The following values are all machine-learning estimates of the named functional's results, rather than calculations or measurements. Some random noise has been added.

For the relaxed work of separation (impurity left on the energetically preferred surface) of Bi(0001) in contact with CoSi2(110) (fluorite structure) across an interface containing 13.4 F atoms per square nanometre (remark: not checked against measurements), ML-predicted r2SCAN yields 0.2 J/m².
We report the ML-predicted r2SCAN+rVV10 work of separation after relaxation for the In(101)-on-paratellurite-type TeO2(101) interface carrying an amount of P equivalent to 1.11 ML (remark: this method failed a lab check: a work of adhesion's change between two substrates) as about 0.5 J/m².
For LaScO3(010) (orthorhombic perovskite structure) coated with Mo(110), with 9.2 atoms/nm² of N at the boundary (remark: not checked against measurements), we find the ML-predicted r2SCAN relaxed work of adhesion to be 0.54 J/m2.
Note that the ML-predicted r2SCAN film-substrate work of separation (including relaxation, with the impurity remaining on the surface where it is more stable) for a film of Pd(111) on MoO2(-101) (tugarinovite structure) with 3.7 atoms/nm² of Cr at the interface (remark: not checked against measurements) is 1.36 J/m².
ML-predicted r2SCAN+rVV10 predicts the relaxed work of separation (cost per unit area of detaching the film, with the impurity on the more favourable face) for Sb(0001) on TiSi(210) (FeB structure) with 6.9e14 atoms/cm² of S between them (remark: this method has passed no lab check, and failed one on pairs that react) to be 0.4 J/m².
Density functional theory with ML-predicted r2SCAN puts the work of separation after relaxation for a film of Re(0001) on YVO4(100) (zircon structure) with 7.9e14 Cl atoms per square centimetre at the interface (remark: not checked against measurements) at 0.12 J/m2.
The table lists the ML-predicted r2SCAN+rVV10 relaxed work of separation (cost per unit area of detaching the film, with the impurity on the more favourable face) for Bi(0001) on YVO4(100) (zircon structure) with 2.12 ML of Al where the two meet (remark: this method failed a lab check: a work of adhesion's change between two substrates) as 0.71 J/m².
The interfacial work of separation (both surfaces relaxed, impurity retained by the one that binds it more strongly) obtained with ML-predicted r2SCAN for a layer of Ti(0001) on a substrate of TiB(210) (FeB structure) with 12.8 atoms/nm² of Al sandwiched between them (remark: not checked against measurements) is 3.6 J/m².
The work of separation (relaxed, with the impurity staying on whichever surface gives the lower energy) that ML-predicted r2SCAN assigns to TiN(001) on PtSi(011) (MnP structure) with 1/4 ML of Mn trapped beneath the film (remark: not checked against measurements) is 2.2 J/m2.
With ML-predicted r2SCAN, the relaxed separation energy per unit area for the W(110)/V-ended V3Si(001) (A15 structure) stack with 6.9 F atoms per square nanometre between the layers (remark: not checked against measurements) is about 1.25 J/m2.
System: the interface between Bi(0001) and Ta2Si(101) (CuAl2 structure) containing 1.29 ML of Mn (remark: not checked against measurements); functional: ML-predicted r2SCAN; film-substrate work of separation (including relaxation, with the impurity remaining on the surface where it is more stable): 1.94 J/m2.
Modelling the NiAl(110)-on-olivine-type BeAl2O4(100) interface carrying 11.4 S atoms per square nanometre (remark: not checked against measurements) with ML-predicted r2SCAN, one finds that the work of separation (relaxed separated slabs minus the joined interface, per unit area, with the impurity on its preferred side) is 0.2 J/m2.
Evaluating the relaxed separation energy per unit area for the Mo(110)-on-Co-ended CoSi(111) (FeSi structure) interface carrying C at 7.0 atoms per nm² (remark: not checked against measurements) with ML-predicted r2SCAN gives 2.89 J/m2.
